A machine-learned model estimated all of the following values to approximate the stated functional; they are not calculations or measurements. Some random noise has been added.

Evaluating the segregation energy for S on the Si sublattice at the Hf3Si2 (U3Si2 type)/Si(001) interface (remark: an idealized interface) with ML-predicted r2SCAN gives about -2.7 eV.
The ML-predicted r2SCAN relaxed separation work for the Ru(0001)/baddeleyite-type ZrO2(-111) stack with a sheet density of 1.4e15 N atoms per cm² between the layers (remark: not checked against measurements) is 0.1 J/m².
For the work of separation (relaxed, with the impurity staying on whichever surface gives the lower energy) of Rh(001)/La2SiO5(-101) (X1 oxyorthosilicate structure) with an amount of Cl equivalent to 0.80 ML between film and substrate (remark: not checked against measurements), ML-predicted r2SCAN yields about 0.3 J/m².
With the ML-predicted HSE06 functional, the association energy (energy released on pairing, with all species neutral) for F occupying one N site with interstitial C as its nearest neighbour in BN (P63/mmc) works out to 7.6 eV.
Note on a pair of adjacent defects in SiGe, ordered as zinc blende (the real alloy is random) comprising Ta on the Ge sublattice and the Ba-on-Si substitution (remark: all defects neutral): pairwise binding energy with ML-predicted HSE06 is 3.33 eV.
The table lists the ML-predicted r2SCAN dopant segregation energy (positive if the dopant prefers the semiconductor interior to every interface site) for a substitutional As atom at the interface of Si(001) with an overlayer of Er (hcp) (remark: an idealized interface) as about -1.5 eV.
The ML-predicted HSE06 result for the pair binding energy (neutral charge states, negative if unbound) of interstitial Zn as a nearest neighbour of Li occupying one Ga site in GaAs (F-43m) is 3.7 eV.
For germanium containing the Ba_Ge substitutional defect and one Sn atom in place of a host Ge atom as nearest neighbours, the ML-predicted HSE06 binding energy (neutral pair relative to its separate neutral parts, positive if bound) is 0.0 eV.
The short answer is that the ML-predicted r2SCAN dopant segregation energy for the BaSi6/Si(001) interface with As on a host lattice site (remark: an idealized interface) is about -1.13 eV.
In the ML-predicted r2SCAN description of an extra O atom between lattice sites placed at the NiSi-on-SiGe(001) interface (remark: an idealized interface), the segregation energy (negative when the best interface site is more stable than a site inside the semiconductor) is about -1.89 eV.
For S substituting for Si at the TiB2 (AlB2 type)/Si(111) interface (remark: an idealized interface), the segregation energy (dopant energy at the best interface site minus that inside the semiconductor) at the ML-predicted r2SCAN level of theory is -2.7 eV.
The ML-predicted HSE06 prediction for the interstitial-to-cluster binding energy of the complex formed when an extra Nb atom between lattice sites joins a cluster of three Bi substituted next to a vacancy in germanium (remark: all defects neutral) is 1.43 eV.
Within the ML-predicted HSE06 approximation, the interstitial detachment energy (cost of moving the added interstitial far from the cluster, all species neutral) for interstitial Au held at a cluster of four Zn substituted next to a vacancy in Ge (Fd-3m) takes the value about 3.7 eV.
What does ML-predicted HSE06 give for the binding energy (separated minus paired, all defects neutral) of substitutional Be adjacent to one Li atom in an interstitial position in silicon? 1.79 eV.
For Cu(001) on Sb2O3(100) (valentinite structure) with S at a coverage of 0.81 ML trapped beneath the film (remark: this method failed a lab check: a work of adhesion's change between two substrates), we find the ML-predicted r2SCAN+rVV10 work of separation (relaxed, with the impurity staying on whichever surface gives the lower energy) to be 0.38 J/m2.
Result for Sn on the Si sublattice at the ScRh/SiGe(110) interface (remark: an idealized interface), ML-predicted r2SCAN level, dopant segregation energy (best interface site relative to the semiconductor interior, negative if the interface is preferred): -0.3 eV.
